* a-TiYZrOxNy (Ti:Y:Zr = 85:9:6, O:N = 58:42): ML-r2SCAN+rVV10 (remark: a learned potential made the glass) Young's modulus E 155 GPa